Machine-learning estimates, not calculations

According to estimated HSE06, a complex of zirconium on the magnesium site and interstitial iron in rock-salt MgO has a binding energy for E_F pinned at the conduction band's bottom of 0.8 eV.